orthorhombic ScYP6O18 in No. 40 by ML-hybrid DFT (HSE06) => index of refraction (n) 1.590